Surrogate-model predictions

formula  method  remark  ideal work of separation [J m⁻²]
CaZn<sub>2</sub>P<sub>2</sub>(0001)/Sr<sub>2</sub>PdO<sub>3</sub>(001) interface  ML-predicted r2SCAN+rVV10  -  0.97
Sr(001) on N-ended TaN(0001) (tungsten carbide structure)  ML-predicted r2SCAN+rVV10  this method has passed no lab check, and failed one on pairs that react  3.38
P63mc CdBr2(0001) on Fm-3m LiH(100)  ML-predicted r2SCAN+rVV10  -  0.23
BaNb<sub>4</sub>O<sub>6</sub>(001)/Cu(111) interface  ML-predicted r2SCAN+rVV10  -  1.49
PbTe(100)/Ag<sub>2</sub>SiS<sub>3</sub>(001) interface  ML-predicted r2SCAN+rVV10  -  0.59
Pnma PdGe(111) on Fm-3m Rb2O(100)  ML-predicted r2SCAN+rVV10  this method failed a lab check: work of separation  0.61
IrO<sub>2</sub>(110)/CdTe(110) interface  ML-predicted r2SCAN+rVV10  this method failed a lab check: work of separation  1.41
Ag(111)/CuGaSe<sub>2</sub>(110) interface  ML-predicted r2SCAN+rVV10  this method failed a lab check: work of separation  0.96
CoSi<sub>2</sub>(110)/PaN(100) interface  ML-predicted r2SCAN+rVV10  -  2.79
ZrPtGe(100)/Ru(10-10) interface  ML-predicted r2SCAN+rVV10  -  4.69
ZrIr<sub>3</sub>(110)/V<sub>2</sub>MoO<sub>8</sub>(010) interface  ML-predicted r2SCAN+rVV10  this method failed a lab check: work of separation  2.85
I4/m Nb21S8(100) on P4/nmm HfSiS(001)  ML-predicted r2SCAN+rVV10  -  1.93